* palladium tin boride (Pd₅SnB) [P4/mmm, No. 123]: ML-PBEsol+SOC resistivity ρ at 300 K 12.3 μΩ-cm
* lutetium chromium oxide (Lu₃CrO) [Cmcm, No. 63], (130) surface: ML-r2SCAN adsorption energy E_ads of H at the r2SCAN level -1.14 eV
* KₓNa₁₋ₓTaO₃ (x = 0.5)/BaZrO₃ heterojunction, coherently strained to (001)-oriented BaTiO₃: an ML model of a dielectric-dependent hybrid+SOC (remark: this method failed a lab check) conduction band step from the first layer to the second layer 1.22 eV
* molybdenum cobalt boride (MoCoB) [Pnma, No. 62]: ML-r2SCAN shear modulus 200 GPa
* SrMn(CrO4)2 [R-3], (10-11) surface, from the bulk band edges: ML-r2SCAN+U ionization potential (IP) 6.45 eV
* P4/nmm ZrSiS (001)/Fm3̄m CdO (100): ML-r2SCAN+rVV10 with HSE06 band edges (remark: this method failed a lab check) Schottky barrier to the conduction band -0.48 eV
* Ccce AuSn4(010) on P-3m1 SnSe2(0001): ML-r2SCAN+rVV10 with HSE06 band edges (remark: this method failed a lab check) Schottky barrier to the conduction band 0.15 eV
* SnMnF6 [R-3]: ML-r2SCAN+U and HSE06 static εr 5.52